Estimates, from a fitted model

For each compound: ML-estimated elastic constant C12 [gigapascals]; ML-estimated mean atomic volume [Å³]; ML-estimated thermal conductivity [W/mK]; ML-estimated modulus of rigidity [GPa]; ML-estimated Debye temperature [K]
Ag<sub>0.96</sub>Zn<sub>0.04</sub> 88, 16.9, 279, 30.1, 227
ScSi<sub>12</sub> 50, 18.5, 20.7, 57, 566
SbS 18.0, 25, 1.44, 15.5, 202
NiMg<sub>3</sub> 48.9, 18.4, 62, 27.3, 380
Mn<sub>2.43</sub>Ni<sub>0.141</sub>Fe<sub>0.329</sub>Ca<sub>0.12</sub>Al<sub>1.98</sub>Si<sub>3</sub>O<sub>12</sub> 110, 9.8, 4.34, 97, 728
Te<sub>0.87</sub>Se<sub>0.13</sub> (P3<sub>1</sub>21, #152) 8.7, 33, 1.47, 16.1, 153
Cu<sub>3</sub>C 96, 11.3, 30.2, 52, 351
Lu<sub>3</sub>In (Pm-3n, #223) 35.6, 27, 10.5, 30.9, 180
Fe<sub>0.11</sub>Ni<sub>0.89</sub> 144, 11.0, 106, 86, 456
AuPd<sub>4</sub>Y 123, 17.0, 29.9, 56, 267
Ta<sub>0.95</sub>Nb<sub>0.05</sub>B<sub>1.92</sub> (P6/mmm, #191) 135, 8.9, 71, 225, 655
Ag<sub>0.66</sub>Cd<sub>0.34</sub> (P6<sub>3</sub>/mmc, #194) 79, 18.0, 175, 24.7, 202
Rb<sub>2</sub>AgLaCl<sub>6</sub> 16.1, 31, 0.461, 8.6, 162